Formula & Symmetry & Case & Method & Remark & Result \\
\hline
Hf3S10Sr4 & #139 & - & ML-r2SCAN+rVV10 & - & predicted band-gap energy 0.93 eV \\
GeTeTi & #129 & (001) surface plane & ML-r2SCAN+rVV10 & - & WF 4.94 eV \\
LiMnP & #129 & (201) surface plane, from the bulk band edges & ML-DFT-HSE06 & - & ionization potential 4.29 eV \\
Ni3Sn & Fmm2 & Ni and Sn on each other's sites, charge: 0 & ML-DFT-r2SCAN & - & ΔE for site exchange of a nearby atom pair 1.32 eV \\
Ta(110)/Ca3PN(100) contact & - & - & ML-r2SCAN+rVV10 with HSE06 band edges & this method failed a lab check & Φ_Bn 0.70 eV \\
IrMo4Si3 & #140 & (101) surface plane & ML-DFT-r2SCAN & - & WF 4.63 eV \\
LaO3Rh & #74 & Mn atom occupying a Rh lattice site (MnRh) & ML-r2SCAN with HSE06 band edges & further charges may be stable & (0/−) defect level above the top of the valence band 1.49 eV \\
β-Al1.5In0.25Ga0.25O3/β-AlIn0.25Ga0.75O3 heterostructure on a (001) β-Ga2O3 substrate & - & - & an ML model of a dielectric-dependent hybrid+SOC & this method failed a lab check & conduction-band edge of the second layer above that of the first layer -0.33 eV \\
Zr3Co in contact with 4H-SiC(000-1) & - & - & ML-DFT-r2SCAN & - & interfacial energy 0.60 J m⁻² \\
S solute in W at 400 K & - & - & ML-DFT-r2SCAN & - & intergranular segregation free energy -2.93 eV \\
Mg2O4Ru & #142 & - & ML-DFT-HSE06 & - & predicted band-gap energy 1.50 eV \\
Ag2F5H12NaSb3 & #2 & - & ML-DFT-r2SCAN & - & static dielectric constant ε_0 7.7 \\